1. F11 Na1 V1 Zr2 (C2/m): ML-HSE06 electronic polarisability 15 Å³ per formula unit
2. Cs3 Hf2 O6 Rb1 (Ama2): ML-HSE06 electronic polarisability 25 Å³ per formula unit
3. Cs1 Ga5 H26 K6 Na4 (Pmna): ML-HSE06 electronic polarisability 48 Å³ per formula unit
4. Be4SiAg2S7 (P3221): ML-HSE06 electronic polarisability 33 Å³ per formula unit
5. Cs2 F18 H4 Mo1 V2 (R3m): ML-HSE06 electronic polarisability 25 Å³ per formula unit
6. K1 Sb1 Zn1 (P6̄m2): ML-r2SCAN and r2SCAN+rVV10 electronic polarisability 16 Å³ per formula unit
7. S3 Se1 Sn4 (P4̄m2): ML-HSE06 electronic polarisability 40 Å³ per formula unit
8. S3 Sb1 Sr1 (Pm): ML-r2SCAN and r2SCAN+rVV10 electronic polarisability 22 Å³ per formula unit
9. Cd2 O8 Pt3 (C2/m): ML-HSE06 electronic polarisability 24 Å³ per formula unit
10. Al4 H5 Li1 O6 (P2₁): ML-HSE06 electronic polarisability 14 Å³ per formula unit
11. Ca2 Hg1 Ir1 O6 (P2₁): ML-r2SCAN+U and HSE06 electronic polarisability 19 Å³ per formula unit
12. Cu1 Ge2 O7 Sr2 (C2/c): ML-HSE06 electronic polarisability 17 Å³ per formula unit
13. NiPt(SbO4)2 (C2/c): ML-r2SCAN electronic polarisability 20 Å³ per formula unit
14. α-NaCuPO₄: ML-HSE06 electronic polarisability 7 Å³ per formula unit
15. Cl1 F6 Na3 Sn2 (R3̄c): ML-HSE06 electronic polarisability 18 Å³ per formula unit
16. Al2 La1 O6 Sm1 (Pmn2₁): ML-HSE06 electronic polarisability 13 Å³ per formula unit
17. Hg1 Mg1 S14 Tb8 (P1): ML-HSE06 electronic polarisability 80 Å³ per formula unit
18. Al2 H8 Sr1 (Pbcn): ML-HSE06 electronic polarisability 12 Å³ per formula unit
19. Co1 F6 Pr1 (P1̄): ML-HSE06 electronic polarisability 9 Å³ per formula unit
20. In2 O8 Pb1 Sn2 (Cmc2₁): ML-HSE06 electronic polarisability 23 Å³ per formula unit
21. Ag2 Ga2 S1 Se3 (C2): ML-HSE06 electronic polarisability 30 Å³ per formula unit
22. Ca2ErNbO6 (Fm-3m): ML-HSE06 electronic polarisability 15 Å³ per formula unit
23. Co2 O4 Sn1 (Imma): ML-r2SCAN+U and HSE06 electronic polarisability 10 Å³ per formula unit
24. K1 Li2 O12 Si4 Ta1 (C2): ML-r2SCAN electronic polarisability 22 Å³ per formula unit